All values below are estimates from a machine-learned model of what the named method would give, not calculations or measurements. Some random noise has been added.

If ML-r2SCAN+rVV10 is used for an overlayer of Cu(001) on CaF2(111) with 1.3e15 oxygen atoms per square centimetre at the buried interface (remark: this method failed a lab check: a work of adhesion's change between two substrates), the resulting separation energy per unit area (after relaxation, impurity kept on the side that minimizes the energy) is about 0.5 J/m^2.
This section concerns the Rh(001)/B-terminated NbB2(0001) stack with 6.9 phosphorus atoms per square nanometre between the layers (remark: not checked against measurements), whose film-substrate work of separation (including relaxation, with the impurity remaining on the surface where it is more stable) in ML-r²SCAN is 1.0 J/m^2.
Our ML-r2SCAN+rVV10 estimate of the relaxed adhesion energy (work per area to split the interface, minimized over which surface keeps the impurity) for an overlayer of Sc(0001) on TiSi-terminated Ti5Si3(0001) with aluminum at 10.5 atoms per nm² at the buried interface (remark: this method has passed no lab check, and failed one on pairs that react) is about 2.64 J/m^2.
At the ML-r²SCAN level, the relaxed work of separation (cost per unit area of detaching the film, with the impurity on the more favourable face) for W-terminated W2B(001) covered first with 4.9 atoms/nm² of sulfur and then with Mg(0001) (remark: not checked against measurements) is 1.2 J/m^2.
Estimated relaxed work of adhesion for TiN(001) on zinc blende-type SiC(110) with 7.5e14 atoms/cm² of fluorine trapped beneath the film (remark: this method failed its lab check) (ML-r2SCAN+rVV10): 1.7 J/m^2.
With exchange and correlation described by ML-r2SCAN+rVV10, the separation energy per unit area (after relaxation, impurity kept on the side that minimizes the energy) for an overlayer of Cu(001) on CoSi(110) with 11.1 fluorine atoms per square nanometre at the buried interface (remark: this method has passed no lab check, and failed one on pairs that react) is 0.52 J/m^2.
ML-r2SCAN+rVV10 | an interface holding 3.0 atoms of oxygen per square nanometre between Hf(0001) and Mo-terminated Mo3Si(110) (remark: this method has passed no lab check, and failed one on pairs that react) | relaxed work of separation | 3.7 J/m^2
